Estimated by a model fitted to DFT

ML-predicted r2SCAN+rVV10 gives R-3m MgAl2Se4 (0001) covered by Im-3m K (111) (remark: this method failed a lab check: work of separation) a work of separation of 0.35 J/m².
ML-predicted r2SCAN+rVV10 predicts that P6/mmm YSi2 (11-20) covered by Pm-3n V3Sn (111) has a work of separation of 3.38 J/m².
ML-predicted r2SCAN+rVV10 gives La(111) on NbB(111) (CrB structure) (remark: this method has passed no lab check, and failed one on pairs that react) a work of separation of 2.97 J/m².
ML-predicted r2SCAN+rVV10 gives Ag (111) in contact with C (001) (diamond structure) (remark: this method failed its lab check) a work of separation of 1.9 J/m².
ML-predicted r2SCAN+rVV10 gives P63/mmc Co (0001) covered by Pa-3 PdAs2 (100) a work of separation of 2.54 J/m².
ML-predicted r2SCAN+rVV10 predicts that I4/mmm OsAl2 (001) covered by Pnma Ru4Si3 (001) (remark: this method failed a lab check: work of separation) has a work of separation of 3.26 J/m².
ML-predicted r2SCAN+rVV10 gives Cmcm TlI (010) covered by Cmc21 BaZnF4 (010) a work of separation of 0.28 J/m².
ML-predicted r2SCAN+rVV10 gives Pt (001) in contact with LaB6 (111) (calcium hexaboride structure) (remark: this method has passed no lab check, and failed one on pairs that react) a work of separation of 3.24 J/m².
ML-predicted r2SCAN+rVV10 predicts that I4/mmm Sr2TiO4 (001) covered by Pm-3m LaZn (111) (remark: this method failed a lab check: work of separation) has a work of separation of 0.96 J/m².
ML-predicted r2SCAN+rVV10 predicts that P63/mmc K3Sb (0001) covered by Im-3m V (110) (remark: this method failed a lab check: work of separation) has a work of separation of 0.92 J/m².
ML-predicted r2SCAN+rVV10 predicts that Fd-3m HfMo2(110) on Fd-3m Ca2Nb2O7(110) (remark: this method failed a lab check: work of separation) has a work of separation of 2.11 J/m².
ML-predicted r2SCAN+rVV10 gives Na (110) in contact with VN (110) (rock salt structure) (remark: this method has passed no lab check, and failed one on pairs that react) a work of separation of 1.51 J/m².
ML-predicted r2SCAN+rVV10 predicts that R-3m Pt3Te4(0001) on P6/mmm ThIr5(0001) has a work of separation of 2.31 J/m².
ML-predicted r2SCAN+rVV10 predicts that Pm-3m LuPd (110) covered by Pm-3m ScAl3 (111) has a work of separation of 2.41 J/m².
ML-predicted r2SCAN+rVV10 predicts that Cmcm BaPdS2 (010) covered by Pmc21 AlInN2 (110) [wurtzite (10-10)] has a work of separation of 1.64 J/m².
ML-predicted r2SCAN+rVV10 gives F-43m InAs (110) covered by Fd-3m HfMo2 (110) (remark: this method failed a lab check: work of separation) a work of separation of 2.75 J/m².
ML-predicted r2SCAN+rVV10 predicts that Ccce AuSn4 (001) covered by P4/mbm Nb3B2 (100) has a work of separation of 2.52 J/m².
ML-predicted r2SCAN+rVV10 gives P42/mnm RuO2(110) on C2/m Ni3Sn4(001) a work of separation of 1.95 J/m².
ML-predicted r2SCAN+rVV10 gives Cmc21 MoP2 (010) covered by P63/mmc Nb2AlC (0001) a work of separation of 3.55 J/m².
ML-predicted r2SCAN+rVV10 predicts that I4/mcm CuAl2 (110) covered by I41md TaAs (103) has a work of separation of 1.93 J/m².
ML-predicted r2SCAN+rVV10 predicts that Cmcm HfTe5 (010) covered by P63/mmc Cd (0001) has a work of separation of 0.37 J/m².
ML-predicted r2SCAN+rVV10 gives P-4m2 CdZnTe2(100) [zincblende (110)] on F-43m Li2AgSb(100) a work of separation of 0.7 J/m².
ML-predicted r2SCAN+rVV10 gives P-6m2 TaN(10-10) on I-4 Zr3Te(100) a work of separation of 2.55 J/m².
ML-predicted r2SCAN+rVV10 gives P-6m2 WC (11-20) covered by Pnma Ru4Si3 (010) a work of separation of 4.04 J/m².